- amorphous Tm₂O₃/InP: ML-r2SCAN with hybrid band edges (remark: a learned potential made the glass; this method failed a lab check; 4f levels left out) conduction band offset (insulator relative to the semiconductor) 2.3 eV
- amorphous B₀.₈Ba₀.₂O₁.₄/4H-SiC: ML-r2SCAN with hybrid band edges (remark: a learned potential made the glass; this method failed a lab check) conduction band offset (insulator relative to the semiconductor) 2.1 eV
- amorphous In₀.₇Lu₀.₃O₀.₉₁N₀.₃₉/4H-SiC: ML-r2SCAN with hybrid band edges (remark: a learned potential made the glass; this method failed a lab check) conduction band offset (insulator relative to the semiconductor) -1.8 eV
- amorphous Y₀.₇Ti₀.₃O₁.₄₁N₀.₁₆/4H-SiC: ML-r2SCAN with hybrid band edges (remark: a learned potential made the glass; this method failed a lab check) conduction band offset (insulator relative to the semiconductor) -0.1 eV